Estimated by a model fitted to DFT

compound & space group & system & method & remark & result \\
\hline
HfZrO$_4$ & Pc & H$_{\mathrm{i}}$–Sc$_{\mathrm{Zr}}$, an ordered alloy & ML-HSE & - & complex binding energy (> 0 is attractive) for neutral pair from neutral constituents 4.92 eV \\
diamond cubic Si & Fd-3m & In on Si's site next to interstitial Mn & ML-estimated HSE & - & complex binding energy (> 0 is attractive) for In$_{\mathrm{Si}}^{-}$ + Mn$_{\mathrm{i}}^{2+}$ → (In$_{\mathrm{Si}}$–Mn$_{\mathrm{i}}$)$^{+}$ 1.15 eV \\
alpha-Al$_2$O$_3$ & - & F$_{\mathrm{i}}$–B$_{\mathrm{Al}}$ & estimated HSE & shallow levels aren't counted & (3−/−) thermodynamic transition level above the valence band edge 7.65 eV \\
polar orthorhombic HfO$_2$ & Pca2$_1$ & migration of the manganese interstitial, charge state +2 & ML-estimated HSE & - & migration barrier 2.74 eV \\
baddeleyite (ZrO$_2$) & - & Cu$_{\mathrm{i}}$–Sr$_{\mathrm{Zr}}$ & estimated HSE & shallow levels aren't counted & (3−/−) thermodynamic transition level above the valence band edge 4.89 eV \\
wurtzite GaN & P6$_3$mc & Ga$_{\mathrm{N}}$–Be$_{\mathrm{Ga}}$ & ML-predicted HSE & - & complex binding energy (> 0 is attractive) for Be$_{\mathrm{Ga}}^{-}$ + Ga$_{\mathrm{N}}^{4+}$ → (Be$_{\mathrm{Ga}}$–Ga$_{\mathrm{N}}$)$^{3+}$ 3.92 eV \\
low quartz (SiO$_2$) & - & defect pair of the vanadium interstitial and calcium replacing silicon & surrogate HSE & - & complex binding energy (> 0 is attractive) for E$_F$ at midgap 3.07 eV \\
anatase TiO2 & I41/amd & Si on O's site next to interstitial vanadium (V, which isn't a vacancy) & ML-predicted HSE & shallow levels aren't counted & (7+/8+) thermodynamic transition level above the valence band edge 1.92 eV \\
wurtzite AlN & P63mc & Cd on Al's site next to interstitial Al & ML-HSE & - & complex binding energy (> 0 is attractive) for Cd$_{\mathrm{Al}}^{-}$ + Al$_{\mathrm{i}}^{3+}$ → (Cd$_{\mathrm{Al}}$–Al$_{\mathrm{i}}$)$^{2+}$ 2.52 eV \\
zinc-blende SiGe & F$\bar{4}$3m & Mn$_{\mathrm{i}}$–K$_{\mathrm{i}}$, an ordered alloy & ML-predicted HSE & - & complex binding energy (> 0 is attractive) for E$_F$ at midgap 0.01 eV \\
3C-SiC & F$\bar{4}$3m & Ru$_{\mathrm{Si}}$–Au$_{\mathrm{C}}$ & estimated HSE & - & complex binding energy (> 0 is attractive) for E$_F$ at midgap 2.45 eV \\
h-BN & P63/mmc & Ga on B's site next to interstitial Na & ML-predicted HSE & - & complex binding energy (> 0 is attractive) for Ga$_{\mathrm{B}}^{0}$ + Na$_{\mathrm{i}}^{-}$ → (Ga$_{\mathrm{B}}$–Na$_{\mathrm{i}}$)$^{-}$ 3.25 eV \\